# Approximate values from a learned model for possibly hypothetical materials (not calculations)

Formula  Space group  Case  Functional  Ionization potential [eV]
Ta₂SnO₆  P-31m, No. 162  (2-1-14) face  ML-r2SCAN  6.21
Bi₂GeO₅  C2/m, No. 12  (10-1) face  ML-r2SCAN  5.99
C₁₇H₁₄ClNO₅  P-1, No. 2  (013) face  ML-r2SCAN+U  5.69
CaMgO₂  R-3m, No. 166  (01-12) face  ML-r2SCAN+rVV10  4.50
Cs12KInSn7S22  P4/mmm  (112) surface  ML-r2SCAN+rVV10  4.25
NbVS8  P-1  (001) surface  ML-r2SCAN+D4  5.20
RbTeSb  C2/m  (001) surface  ML-r2SCAN+rVV10  3.61
BaCrTeO6  C2  (100) surface  ML-r2SCAN  4.38
BeSnO3  P-1  (111) surface  ML-r2SCAN  7.25
AcHBrCl  P1, No. 1  (100) face  ML-r2SCAN+rVV10  6.99
InK₃P₂  Ibam, No. 72  (100) face  ML-r2SCAN  2.23
Gd₂RaO₄  Pnma, No. 62  (102) face  ML-r2SCAN  4.02
NiInB₅S₁₀  P2₁/c, No. 14  (11-1) face  ML-r2SCAN  5.85
STl₂  Cmce, No. 64  (100) face  ML-r2SCAN+rVV10  4.25
Au₃CsS₂  P-3m1, No. 164  (01-12) face  ML-r2SCAN  4.88
Li2Tl2Zn4SO7  P21  (001) surface  ML-r2SCAN  5.56
GaHgAgS₃  Cm, No. 8  (010) face  ML-r2SCAN  5.95
In₂Pd₂S₇  C2/m, No. 12  (001) face  ML-r2SCAN  5.96
AlTi₂Ba₆As₁₃  Pbam, No. 55  (111) face  ML-r2SCAN+rVV10  3.47
Cd₂HgMgS₄  I-42m, No. 121  (102) face  ML-r2SCAN+rVV10  6.31
La₂Ba₉S₁₂  C2/m, No. 12  (100) face  ML-r2SCAN+rVV10  4.62
Mg₂S₂Br₃  P-1, No. 2  (100) face  ML-r2SCAN  6.41
Mg₂GeN₂  Cmc2₁, No. 36  (110) face  ML-r2SCAN  4.32
Al₂BaSe₄  Aem2, No. 39  (110) face  ML-r2SCAN+rVV10  6.00